Estimates, from a fitted model

For each compound: ML-estimated elastic stiffness constant C11 [GPa]; ML-estimated volume per atom V₀ [Å³]; ML-estimated polycrystalline bulk modulus [GPa]; ML-estimated highest zone-center phonon frequency [cm^-1]; ML-estimated thermal conductivity [W/(m K)]
Au$_{4}$InSr$_{2}$ 100, 23.7, 64, 163, 18.4
WMoF 350, 13.89, 220, 404, 16.7
K$_{2}$SBr$_{6}$ 23, 30.6, 16, 315, 0.71
nickel(II) perchlorate 75, 12.77, 31, 1288, 3.00
Co$_{3}$EuGe$_{7}$ 200, 16.20, 110, 326, 7.1
Ru$_{4}$In$_{12}$Ce 150, 21.6, 90, 240, 4.79
Ga$_{4}$V$_{2}$Lu (I4/mmm, No. 139) 210, 16.05, 110, 303, 16.4
PtNi$_{4}$Dy 240, 14.20, 160, 309, 29.6